PtCoO<sub>2</sub>/zinc telluride (110) contact | ML-r2SCAN with HSE06 band edges (remark: this method failed a lab check) | n-SBH 1.53 eV